Estimated by a model fitted to DFT

At the ML-predicted r²SCAN+rVV10 level, I4/mmm TiGa3(001) on P63/mmc Nd(0001) shows a work of interfacial separation of 2.67 J m⁻². At the ML-predicted r²SCAN+rVV10 level, tetragonal NbGa3 (112) with a cubic LaTe (100) overlayer shows a work of interfacial separation of 1.49 J m⁻². At the ML-predicted r²SCAN+rVV10 level, hexagonal LaSeF (10-12) with a cubic LiI (100) overlayer shows a work of interfacial separation of 0.67 J m⁻². At the ML-predicted r²SCAN+rVV10 level, cubic TiW (100) [bcc (100)] with a tetragonal RuO2 (110) overlayer shows a work of interfacial separation of 6.27 J m⁻². According to ML-predicted r²SCAN+rVV10, orthorhombic NiSi (111) with a hexagonal AuSn (0001) overlayer has a work of interfacial separation of 2.47 J m⁻². According to ML-predicted r²SCAN+rVV10, cubic ScPt (111) with a cubic TaIr3 (111) overlayer has a work of interfacial separation of 3.77 J m⁻². At the ML-predicted r²SCAN+rVV10 level, cubic AcH2 (110) with a cubic CoSi (110) overlayer shows a work of interfacial separation of 1.98 J m⁻². At the ML-predicted r²SCAN+rVV10 level, Fm-3m Ir(100) on P6/mmm YCu5(10-10) shows a work of interfacial separation of 4.8 J m⁻². At the ML-predicted r²SCAN+rVV10 level, I4/mcm Hf2Ge(112) on I4/mmm Ba4As2O(101) (remark: this method failed a lab check: work of separation) shows a work of interfacial separation of 1.37 J m⁻². According to ML-predicted r²SCAN+rVV10, cubic CaSe (100) with an orthorhombic NiGe (001) overlayer (remark: this method failed a lab check: work of separation) has a work of interfacial separation of 0.64 J m⁻². According to ML-predicted r²SCAN+rVV10, TiSi2 (010) [Cmcm] with a cubic HfB12 (110) overlayer has a work of interfacial separation of 4.25 J m⁻². According to ML-predicted r²SCAN+rVV10, P6222 NbSi2(10-11) on R-3m Pt2Te3(0001) has a work of interfacial separation of 1.3 J m⁻². According to ML-predicted r²SCAN+rVV10, Fm-3m Mg2Sn(111) on R-3 In6WO12(0001) has a work of interfacial separation of 1.08 J m⁻². According to ML-predicted r²SCAN+rVV10, orthorhombic Mg2PN3 (100) with an orthorhombic Cu2SnTe3 (010) overlayer (remark: this method failed a lab check: work of separation) has a work of interfacial separation of 0.51 J m⁻². According to ML-predicted r²SCAN+rVV10, P63mc CdSe(0001)A on I4/mcm TlInTe2(100) has a work of interfacial separation of 0.51 J m⁻². According to ML-predicted r²SCAN+rVV10, C2/m CoGe(100) on Pm-3m YZn(110) has a work of interfacial separation of 3.58 J m⁻². At the ML-predicted r²SCAN+rVV10 level, orthorhombic InS (010) with a cubic InSb (111)A overlayer shows a work of interfacial separation of 1 J m⁻². At the ML-predicted r²SCAN+rVV10 level, tetragonal Cu2HgGeS4 (001) with a hexagonal Ta2GaC (0001) overlayer (remark: this method failed a lab check: work of separation) shows a work of interfacial separation of 3.29 J m⁻². According to ML-predicted r²SCAN+rVV10, Pnma Ru2Si(010) on Ibam Ba2ZnSb2(011) (remark: this method failed a lab check: work of separation) has a work of interfacial separation of 1.9 J m⁻². At the ML-predicted r²SCAN+rVV10 level, cubic Nb (110) with a tetragonal V8N (100) overlayer shows a work of interfacial separation of 4.94 J m⁻². According to ML-predicted r²SCAN+rVV10, Cmcm ZrSi2(010) on R-3m CaCN2(11-20) (remark: this method failed a lab check: work of separation) has a work of interfacial separation of 0.9 J m⁻². At the ML-predicted r²SCAN+rVV10 level, tetragonal Ba2OTe (001) with a cubic TiRu (110) overlayer (remark: this method failed a lab check: work of separation) shows a work of interfacial separation of 1 J m⁻². At the ML-predicted r²SCAN+rVV10 level, tetragonal CuGaSe2 (110) with a tetragonal Ni2B (211) overlayer (remark: this method failed a lab check: work of separation) shows a work of interfacial separation of 1.74 J m⁻². At the ML-predicted r²SCAN+rVV10 level, cubic Cu (110) with an orthorhombic LaRh (010) overlayer shows a work of interfacial separation of 2.29 J m⁻². At the ML-predicted r²SCAN+rVV10 level, tetragonal MnF2 (100) with a cubic ScPt (110) overlayer (remark: this method failed a lab check: work of separation) shows a work of interfacial separation of 1.92 J m⁻². At the ML-predicted r²SCAN+rVV10 level, Nb (110)/rock salt-type NaF (110) (remark: this method failed a lab check: a work of adhesion's change between two substrates) shows a work of separation (WoS) of 0.9 J m⁻². At the ML-predicted r²SCAN+rVV10 level, trigonal TiSe2 (0001) with a cubic PaAs (100) overlayer shows a work of interfacial separation of 1.18 J m⁻². According to ML-predicted r²SCAN+rVV10, orthorhombic BaSiN2 (010) with a trigonal Sm2O2Se (01-11) overlayer has a work of interfacial separation of 0.42 J m⁻². At the ML-predicted r²SCAN+rVV10 level, tetragonal CuGaS2 (101) with a cubic Pd (111) overlayer (remark: this method failed a lab check: work of separation) shows a work of interfacial separation of 1.83 J m⁻². At the ML-predicted r²SCAN+rVV10 level, hexagonal C (0001) with an orthorhombic IrSi (010) overlayer shows a work of interfacial separation of 0.38 J m⁻². According to ML-predicted r²SCAN+rVV10, tetragonal AlInP2 (001) [zincblende (100)] with a cubic GaP (100) overlayer has a work of interfacial separation of 2 J m⁻². According to ML-predicted r²SCAN+rVV10, tetragonal MoSi2 (001) with a cubic ScS (100) overlayer has a work of interfacial separation of 1.96 J m⁻².